Bi2CdS6Si (C2/m); ML-DFT (r2SCAN); ΔE_f: -0.5 eV atom⁻¹